Q: What does ML-r2SCAN+rVV10 with HSE06 band edges give for olivine-type Ca₂GeO₄ (010) covered by hexagonal Ru (101̄1) (remark: this method failed a lab check)?
A: The n-type SBH is 1.4 eV.

Task: estimate the ML-r2SCAN with HSE06's shift result for (Hf₀.₇₃Zr₀.₁₆Si₀.₁₁)O₂ glass (remark: a learned potential made the glass; this method failed a lab check).
Answer: estimated Tauc bandgap Eg 5.4 eV

Task: estimate the ML-r2SCAN+rVV10 result for a film of bcc Mo (110) on trigonal BiPO₄ (101̄0) (remark: this method failed a lab check).
Answer: ideal work of separation 1.6 J/m2

Q: What does ML-r2SCAN give for trigonal Ca₂SnPF₃ (space group #164) (T/K = 300)?
A: The phonon thermal conductivity of the isotopically pure crystal is 2.7 W m-1 K-1.

Q: What does ML-r2SCAN give for the (100) orthorhombic Al₂Si₂O₇ surface (space group #62)?
A: The ionization potential (IP) is 8.5 eV.

Q: What does ML-PBEsol give for tetragonal MgNi₁₅Al₄ (space group #123)?
A: The incompressibility is 197 GPa.

Task: estimate the ML-r2SCAN+rVV10 result for the (102̄) monoclinic BiIn₂AsS₆ surface (space group #14).
Answer: ionization potential (IP) 5.8 eV

Q: What does ML-HSE06 give for SrSb2O8 (space group C2/m)?
A: The estimated band-gap energy is 3.3 eV.